Calculated results with some random noise added

α-Al2O3 [R-3c], Mg on Al's site next to Mg on Al's site by approximate HSE06 → binding energy of the -2 complex -0.47 eV
β-Ga2O3 [C2/m], complex of indium on the gallium site and a gallium vacancy by approximate HSE06 (remark: In_Ga–v_Ga(-3) may not be converged; In_Ga–v_Ga can rearrange into a lower defect; v_Ga can rearrange into a lower defect) → defect-pair binding energy for In_Ga(0) + v_Ga(-3) → In_Ga–v_Ga(-3) -0.29 eV
InGaZnO4 [P2/m], nearest-neighbor pair of a tin atom occupying an indium site and a tin atom occupying an indium site, an ordered alloy by approximate HSE06 → binding energy (Fermi level at mid-gap) -0.18 eV
monoclinic ZrO2, F on O's site next to a vacancy of Zr by approximate HSE06 (remark: F_O–v_Zr can rearrange into a lower defect; v_Zr can rearrange into a lower defect) → binding energy (positive if they attract) (F_O(+1) + v_Zr(-4) → F_O–v_Zr(-3)) 1.23 eV
wurtzite AlN, single S atom replacing N and O at a site normally held by N side by side by approximate HSE06 → binding energy of the +2 complex -0.49 eV